A fitted model's guesses for possibly hypothetical materials.

ML-r2SCAN run on a-(SiO2)0.528(CaO)0.29(ZnO)0.145(La2O3)0.036 (remark: a learned potential made the glass) finished: zero-frequency dielectric constant = 9.1
ML-r2SCAN run on a-(Al2O3)0.6(Y2O3)0.139(TiO2)0.261 (remark: a learned potential made the glass) finished: zero-frequency dielectric constant = 12.5
ML-r2SCAN run on a-(BaO)0.837(La2O3)0.163 (remark: a learned potential made the glass) finished: zero-frequency dielectric constant = 19.1
ML-r2SCAN run on amorphous Al65Si20B15 oxide (remark: a learned potential made the glass) finished: zero-frequency dielectric constant = 6.65
ML-r2SCAN run on a-Ge27B40N24H9 (at.%, ρ = 2.179 g/cm³) (remark: a learned potential made the glass) finished: zero-frequency dielectric constant = 12.4
ML-r2SCAN run on a-(SiO2)0.802(Y2O3)0.126(Al2O3)0.048(La2O3)0.024 (remark: a learned potential made the glass) finished: zero-frequency dielectric constant = 7.42
ML-r2SCAN run on amorphous Si51B32Ag17 oxide (remark: a learned potential made the glass) finished: zero-frequency dielectric constant = 5.02
ML-r2SCAN run on a-(MgO)0.503(ZrO2)0.354(Ta2O5)0.143 (remark: a learned potential made the glass) finished: zero-frequency dielectric constant = 17.9
ML-r2SCAN run on a-(Lu2O3)0.852(HfO2)0.148 (remark: a learned potential made the glass) finished: zero-frequency dielectric constant = 15.6
ML-r2SCAN run on a-Hf4Te50Se46 (remark: a learned potential made the glass) finished: zero-frequency dielectric constant = 25.2
ML-r2SCAN run on a-(Sc2O3)0.9(Nb2O5)0.1 (remark: a learned potential made the glass) finished: zero-frequency dielectric constant = 21.7
ML-r2SCAN run on a-(CaO)0.515(Sc2O3)0.198(MgO)0.287 (remark: a learned potential made the glass) finished: zero-frequency dielectric constant = 15.0
ML-r2SCAN run on amorphous Sb34Si11Se51Te4 (remark: a learned potential made the glass) finished: zero-frequency dielectric constant = 19.0
ML-r2SCAN run on a-(ZnO)0.395(GeO2)0.282(Ga2O3)0.13(SiO2)0.192 (remark: a learned potential made the glass) finished: zero-frequency dielectric constant = 9.3
ML-r2SCAN run on a-(TeO2)0.48(ZnO)0.29(HfO2)0.23 (remark: a learned potential made the glass) finished: zero-frequency dielectric constant = 16.5
ML-r2SCAN run on a-(In2O3)0.274(HfO2)0.395(ZrO2)0.331 (remark: a learned potential made the glass) finished: zero-frequency dielectric constant = 19.1
ML-r2SCAN run on a-Sn0.56Hf0.44ON0.667 (remark: a learned potential made the glass) finished: zero-frequency dielectric constant = 21.7
ML-r2SCAN run on a-(Al2O3)0.59(Nb2O5)0.26(La2O3)0.15 (remark: a learned potential made the glass) finished: zero-frequency dielectric constant = 14.9
ML-r2SCAN run on a-(ZrO2)0.659(Ta2O5)0.198(HfO2)0.084(MgO)0.06 (remark: a learned potential made the glass) finished: zero-frequency dielectric constant = 21.5
ML-r2SCAN run on amorphous Ti76Sr17Ta7 oxide (remark: a learned potential made the glass) finished: zero-frequency dielectric constant = 26.0
ML-r2SCAN run on a-(Bi2O3)0.619(Ta2O5)0.15(HfO2)0.23 (remark: a learned potential made the glass) finished: zero-frequency dielectric constant = 26.4
ML-r2SCAN run on a-Si0.63Ca0.35Y0.02O0.704N0.624 (remark: a learned potential made the glass) finished: zero-frequency dielectric constant = 10.1
ML-r2SCAN run on a-(In2O3)0.519(Ga2O3)0.368(ZrO2)0.113 (remark: a learned potential made the glass) finished: zero-frequency dielectric constant = 15.0
ML-r2SCAN run on a-(B2O3)0.57(Ta2O5)0.43 (remark: a learned potential made the glass) finished: zero-frequency dielectric constant = 9.8
ML-r2SCAN run on a-(Ta2O5)0.442(SiO2)0.45(Al2O3)0.109 (remark: a learned potential made the glass) finished: zero-frequency dielectric constant = 10.4
ML-r2SCAN run on a-(In2O3)0.75(Ga2O3)0.102(ZnO)0.148 (remark: a learned potential made the glass) finished: zero-frequency dielectric constant = 15.6
ML-r2SCAN run on a-In10As33Se57 (remark: a learned potential made the glass) finished: zero-frequency dielectric constant = 14.3
ML-r2SCAN run on amorphous Ti87Si8Mg5 oxide (remark: a learned potential made the glass) finished: zero-frequency dielectric constant = 26.3
ML-r2SCAN run on a-(Ta2O5)0.535(TiO2)0.425(Nb2O5)0.039 (remark: a learned potential made the glass) finished: zero-frequency dielectric constant = 21.6
ML-r2SCAN run on a-(In2O3)0.212(SnO2)0.4(ZnO)0.388 (remark: a learned potential made the glass) finished: zero-frequency dielectric constant = 15.3
ML-r2SCAN run on amorphous Ta60Ca40 oxide (remark: a learned potential made the glass) finished: zero-frequency dielectric constant = 15.9
ML-r2SCAN run on amorphous Si79Zr16B5 oxynitride with 50% N (remark: a learned potential made the glass) finished: zero-frequency dielectric constant = 8.3